Estimates, from a fitted model

Each compound, then its ML-estimated volume per atom [Å³]
CaF6Ni 12.9
KNa2P2.9V0.1O9 13.9
Cs3GaO3 24
As2CoH6Li2O8 10.4
Co2Te7Cl6 28
HoMgAgSe3 24
F4LiNaS4V2 16.5
CuH4C3SN1.96Cl2O0.04 13.4